ML-r²SCAN predicts that K4Na4Ag3H8 [Cmcm] has a bulk resistivity × electron mean free path of 59 ×10⁻¹⁶ Ω m².
ML-HSE06 + spin-orbit coupling gives the In0.0625Ga0.9375N/Al0.25Ga0.75N interface on ZnO(0001) a predicted band gap of Al0.25Ga0.75N of 3.5 eV.